Task: estimate the ML-r2SCAN meta-GGA result for Ga<sub>4</sub>PoO<sub>5</sub> [I-4].
Answer: cohesive energy (E<sub>coh</sub>) 4.33 eV atom⁻¹

Task: estimate the ML-r2SCAN meta-GGA result for TcFe<sub>3</sub> [Fm-3m].
Answer: cohesive energy (E<sub>coh</sub>) 4.97 eV atom⁻¹

Q: What does ML-r2SCAN meta-GGA give for Hf<sub>8</sub>PdBa<sub>3</sub> [R-3m]?
A: The cohesive energy (E<sub>coh</sub>) is 4.93 eV atom⁻¹.

Task: estimate the ML-r2SCAN meta-GGA result for Y<sub>2</sub>TiN<sub>2</sub> [P1].
Answer: cohesive energy (E<sub>coh</sub>) 6.06 eV atom⁻¹

Task: estimate the ML-r²SCAN+rVV10 result for CeAg3S3 [R-3].
Answer: cohesive energy (E<sub>coh</sub>) 4.20 eV atom⁻¹

Task: estimate the ML-r²SCAN+rVV10 result for Tl<sub>3</sub>Sc<sub>2</sub>CeTe<sub>6</sub> [I-43m].
Answer: cohesive energy (E<sub>coh</sub>) 4.00 eV atom⁻¹

Q: What does ML-r2SCAN meta-GGA give for KMgH3 [Pm-3m]?
A: The cohesive energy (E<sub>coh</sub>) is 2.26 eV atom⁻¹.

Task: estimate the ML-r2SCAN meta-GGA result for ScMg8Li6 [P-6m2].
Answer: cohesive energy (E<sub>coh</sub>) 1.82 eV atom⁻¹

Q: What does ML-r2SCAN meta-GGA give for ZrAl<sub>4</sub>As<sub>2</sub> [P4<sub>2</sub>/mnm]?
A: The cohesive energy (E<sub>coh</sub>) is 3.95 eV atom⁻¹.

Q: What does ML-r²SCAN+rVV10 give for NiZrSe<sub>5</sub> [P2<sub>1</sub>/m]?
A: The cohesive energy (E<sub>coh</sub>) is 4.28 eV atom⁻¹.

Task: estimate the ML-r2SCAN meta-GGA result for Co<sub>5</sub>Al<sub>8</sub> [I-43m].
Answer: cohesive energy (E<sub>coh</sub>) 4.40 eV atom⁻¹

Q: What does ML-r2SCAN meta-GGA give for ordered Ba<sub>1.5</sub>Sr<sub>0.5</sub>In [Pmc2<sub>1</sub>]?
A: The cohesive energy (E<sub>coh</sub>) is 2.53 eV atom⁻¹.

Q: What does ML-r²SCAN+rVV10 give for GaCu<sub>2</sub>GeAs<sub>3</sub> [P-1]?
A: The cohesive energy (E<sub>coh</sub>) is 3.58 eV atom⁻¹.

Q: What does ML-r2SCAN meta-GGA give for CaPu<sub>6</sub>Ga<sub>6</sub>Ge [P-62m]?
A: The cohesive energy (E<sub>coh</sub>) is 3.58 eV atom⁻¹.

Q: What does ML-r2SCAN meta-GGA give for LaTaON2 [Pmc21]?
A: The cohesive energy (E<sub>coh</sub>) is 7.08 eV atom⁻¹.

Task: estimate the ML-r2SCAN meta-GGA result for Sr<sub>5</sub>Ni<sub>2</sub>Bi [I4/mcm].
Answer: cohesive energy (E<sub>coh</sub>) 2.84 eV atom⁻¹